Machine-learning estimates, not calculations

cubic SrMg(111)/hexagonal Cr2AlC(0001) junction
functional: ML-estimated r²SCAN+rVV10
interface separation energy: 2.51 J m-2

tetragonal TiGa3(112)/tetragonal Mo2B(101) junction
functional: ML-estimated r²SCAN+rVV10
interface separation energy: 3.8 J m-2

CuPd(110) on Ti2N(101) (anti-rutile structure)
functional: ML-estimated r²SCAN+rVV10
remark: this method has passed no lab check, and failed one on pairs that react
work of interfacial separation per unit area: 3.47 J m-2

1T-PtTe2(0001)/B2 PrMg(110) junction
functional: ML-estimated r²SCAN+rVV10
interface separation energy: 1.57 J m-2